Machine-learning estimates, not calculations

- wurtzite GaN, interstitial Cl next to interstitial Cu: ML-predicted HSE06 energy gain upon Cl_i(0) + Cu_i(+1) → Cl_i–Cu_i(+1) 0.63 eV
- anatase (TiO2), interstitial Cl next to interstitial vanadium: ML-predicted HSE06 association energy ((Cl_i–vanadium_i)^{3+} from Cl_i^{+} + vanadium_i^{2+}, isolated defects minus complex) 0.13 eV
- zinc-blende ZnSe, substitutional Si on the Zn site immediately neighbouring interstitial H: ML-estimated HSE06 equilibrium binding energy at mid-gap 0.6 eV
- α-quartz SiO2, interstitial Li directly beside Ge at a site normally held by Si: ML-HSE06 energy lowering upon pairing, Ge_Si(0) + Li_i(+1) → Ge_Si–Li_i(+1) 0.02 eV